A fitted model's guesses (not simulated directly)

Calculations on HgSnAs2 (space group P-4m2, No. 115) with ML-r²SCAN+rVV10 yield a F_vib including zero-point energy at 298 K of -54 meV per atom.